1. Ag1 Al2 Ba1 in No. 166: ML-r2SCAN E_coh with spin-orbit coupling 3.32 eV/atom
2. Ba5In13Co4RuAu in P1: ML-r2SCAN E_coh with spin-orbit coupling 3.09 eV/atom
3. K2 Pu1 S4 Y1 in No. 10: ML-r²SCAN+rVV10 E_coh with spin-orbit coupling 4.79 eV/atom
4. Ca2 Ge3 In1 Ni4 in No. 115: ML-r2SCAN E_coh with spin-orbit coupling 4.04 eV/atom
5. Ni1 Zn2 Zr1 in No. 139: ML-r2SCAN E_coh with spin-orbit coupling 3.54 eV/atom
6. Sr6Eu10Ir2Pt5Au in Amm2: ML-r2SCAN E_coh with spin-orbit coupling 3.82 eV/atom
7. Ca2AgCuIn2 in Pm: ML-r²SCAN+rVV10 E_coh with spin-orbit coupling 3.13 eV/atom
8. Ca1 Ga1 Ir1 Sn1 in No. 38: ML-r2SCAN E_coh with spin-orbit coupling 4.21 eV/atom
9. Ga15 Mg4 Ta1 in No. 123: ML-r2SCAN E_coh with spin-orbit coupling 2.83 eV/atom
10. F2 N4 O2 Tl1 in No. 2: ML-r2SCAN E_coh with spin-orbit coupling 3.51 eV/atom
11. Ti8GaSi2 in C2/m: ML-r2SCAN E_coh with spin-orbit coupling 4.93 eV/atom
12. Na4SnO4 in P-1: ML-r2SCAN E_coh with spin-orbit coupling 3.77 eV/atom
13. S1 Sc5 Sn3 in No. 193: ML-r2SCAN E_coh with spin-orbit coupling 4.67 eV/atom
14. Hf5Mn4Co in P4/mmm: ML-r2SCAN E_coh with spin-orbit coupling 4.86 eV/atom
15. Ni6Ge2Te7Se in Pm: ML-r2SCAN E_coh with spin-orbit coupling 3.42 eV/atom
16. Sr2Pd3AgNb4 in P-4m2: ML-r2SCAN E_coh with spin-orbit coupling 4.55 eV/atom